Al2Mn(SO4)2·2H2O (space group P21/c)
functional: ML-r²SCAN+U and HSE06
static dielectric constant ε0: 6.2

Co3Ga2Zn2 (space group #71)
functional: ML-r²SCAN+rVV10
shear modulus of elasticity: 72 GPa

Ni3Ga on an amorphous hafnium silicate substrate, with 7 O/nm² at the interface
functional: ML-r2SCAN
remark: a learned potential made the glass
ideal work of separation with unrelaxed surfaces: 1.7 J m-2

crystalline Nb3Ta on an amorphous zirconia substrate, with 7 O/nm² at the interface
functional: ML-r2SCAN
remark: a learned potential made the glass
ideal work of separation with unrelaxed surfaces: 2.7 J m-2

AcGaN (space group #166), (10-14) facet
functional: ML-r²SCAN+rVV10
work function: 3.0 eV

CdAlAsSe (space group #29), neutral Se-site vacancy, Se-rich chemical potentials
functional: ML-r²SCAN+rVV10
formation energy: 3.3 eV

Fe2CoNi3 (space group P4/mmm), neutral Co vacancy, Co-rich
functional: ML-r2SCAN
formation energy: 1.7 eV

amorphous B56Nb44 oxide
functional: ML-r²SCAN+rVV10
remark: a learned potential made the glass
per-atom formation energy: -2.7 eV per atom

Mg12Sc2Ga19Cu6Ag3 (space group Cm)
functional: ML-r2SCAN
shear modulus of elasticity: 39 GPa

Hf2Nb3VO10 (space group #2)
functional: ML-r²SCAN+U
predicted energy gap: 0.6 eV

Mo6Cu5 (space group #151), (2-1-14) facet
functional: an ML model of the study of adsorption in HSE06 (starting from r²SCAN's structures)
O adsorption energy (HSE06): -1.4 eV

TaNb2O6 (space group P21/c), (011) surface
functional: an ML model of the study of adsorption in HSE06 (starting from r²SCAN's structures)
F adsorption energy (HSE06): -2.2 eV